formula & space group & case & theory & remark & result \\
\hline
Co4Ni3AsPd2 & Cm & - & ML-r²SCAN & - & formation energy 0.0 eV atom⁻¹ \\
Li2CoFeAlS5 & Pmma & at 300 K & ML-r²SCAN & - & κ_L (isotopically pure) 9 W m-1 K-1 \\
LaTi3CuTeO7 & R3 & - & ML-r2SCAN+rVV10 & - & formation energy -2.8 eV atom⁻¹ \\
Sc6Sn2SeO & Fm-3m & - & ML-r²SCAN & - & formation energy -1.3 eV atom⁻¹ \\
La2YCrS6 & P-4m2 & - & ML-r2SCAN and PBEsol+U & - & static dielectric constant 22 \\
stibiocolumbite (NbSbO4) & - & at 300 K & ML-r²SCAN & - & κ_L (isotopically pure) 1.9 W m-1 K-1 \\
amorphous Zr82Mg9Al9 oxide & - & - & ML-r2SCAN+rVV10 & a learned potential made the glass & Young's modulus E 140 GPa \\
Co(0001) coating on Nb2C(0001) & - & - & ML-r2SCAN+rVV10 & this method failed a lab check & work of interfacial separation per unit area 5.1 J/m^2 \\
Zn4O(PO4)2 & P2_1 & - & ML-r²SCAN & - & effective mass of electrons 0.4 m₀ \\
Zn4Te3S & F-43m & (110) surface plane & ML-RPBE & - & E_ads of OH (RPBE) 1.1 eV \\
In0.75Al0.125Ga0.125P/AlGaAs (Al fraction 0.0625) interface grown on In0.0625Al0.9375As(001) & - & - & ML-HSE06 with spin–orbit coupling & this method failed a lab check & valence band offset E_v(first layer) − E_v(second layer) -0.5 eV \\
Sc3Ni2Te & Immm & - & ML-r2SCAN+rVV10 & - & plasma frequency ω_p 3.1 eV \\